Estimated by a model fitted to DFT

cubic Ca(110) with a hexagonal YB₂(101̄1) overlayer by ML-estimated r²SCAN+rVV10 -> work of interfacial separation 1.7 J/m^2
Pb(111)/delafossite-type PdCoO₂(011̄2) by ML-estimated r²SCAN+rVV10 (remark: this method has passed no lab check, and failed one on pairs that react) -> work of separation (WoS) 1.2 J/m^2